Estimates, from a fitted model

ML-estimated formation energy [eV atom⁻¹]:
Si2Pb4Cr6O21: -2.01
Zn0.9Cd0.1S: -1.02
HoAlSe3: -1.59
InSb2: -0.09
Cu2TiGa: -0.29
Li2Al: -0.13
Gd3In0.75Tl0.25 (#221): -0.43
HgH2: 0.26
Cs2NaTbBr6 (#225): -2.17
Sn3Bi2S6: -0.45
ScSeBr: -1.94
Co3S2: -0.41
K(CuTe)2: -0.49
CaWS4: -1.08
YGe4: -0.39
Li15Ge4: -0.34
Mo3Co: 0.00
PCl3F2: -1.50
LuAl: -0.45
Sc2Ni7: -0.41
FeCl: -0.83
BaCaP3N5O2: -1.64
LiAgS (#62): -0.77
BrC: 0.10
FHfN: -2.82
YAl4Co: -0.52
CaCd2: -0.32
SmN4: -0.31
CaCeMnSb3: -0.90
Ge2H4Yb: -0.22
BeFe2O4: -2.08
La2MgMnO6: -3.19